Machine-learning estimates, not calculations

ML-estimated r2SCAN+rVV10 gives Pnma HfSi(001) on Pnma SrZnO2(101) (remark: this method failed a lab check: work of separation) a work of separation of 1.6 J/m².

ML-estimated r2SCAN+rVV10 predicts that a neodymium hexaboride (111)/BaNb7O9(001) junction has a work of separation of 1.1 J/m².